Rough figures, taken from calculations and perturbed at random

| compound | space group | case | theory | remark | result |
|---|---|---|---|---|---|
| zinc-blende GaSb | - | vacancy of Sb next to interstitial H | approximate HSE06 | v_Sb–H_i can rearrange into a lower defect; v_Sb(-1) can rearrange into a lower defect; v_Sb can rearrange into a lower defect | energy gain upon v_Sb(-1) + H_i(+1) → v_Sb–H_i(0) 1.88 eV |
| monoclinic HfO2 | P21/c | extra, interstitial Cu atom beside Al replacing a Hf atom | approximate HSE06 | - | reaction energy gain for Al_Hf(-1) + Cu_i(-1) → Al_Hf–Cu_i(-2) 0.84 eV |
| wurtzite GaN | - | As occupying one N site immediately neighbouring As occupying one N site | approximate HSE06 | - | binding energy (positive if they attract) (Fermi level at mid-gap) -0.06 eV |
| zinc-blende InP | - | interstitial H next to interstitial H | approximate HSE06 | - | binding energy (positive if they attract) (between neutral defects) 2.08 eV |